Machine-learning estimates, not calculations

- 4H silicon carbide (11-20)/Ca3SnO(110) (Pm-3m) interface: ML-estimated r2SCAN+rVV10 separation work 1.46 J/m2
- P-3m1 MgAl2C2(10-11) on I-42d CuInS2(110): ML-estimated r2SCAN+rVV10 separation work 0.9 J/m2
- BiTi8O7(010) (Cmmm)/TaMoN(001) (P4/nmm) interface: ML-estimated r2SCAN+rVV10 separation work 1.99 J/m2
- ditantalum silicide (112) (I4/mcm)/silica(101) (P4_12_12) interface: ML-estimated r2SCAN+rVV10 (remark: this method failed a lab check: work of separation) separation work 2.92 J/m2